* amorphous silicon yttrium oxynitride (Si0.65Y0.35O1.282N0.362): an ML model of a learned potential volumetric mass density 3.56 g/cm³
* CsHf2S4 in P21/m, no. 11, (001) facet: ML-r2SCAN work function φ 1.34 eV
* majindeite (Mg2Mo3O8), Nb incorporated on the Mo sublattice (NbMo): ML-r2SCAN with HSE06 band edges (remark: further charges may be stable) E(0/1+) - E_VBM 0.93 eV
* amorphous Te0.41Si0.36K0.23Ox: ML-r2SCAN (remark: a learned potential made the glass) static dielectric constant 10.2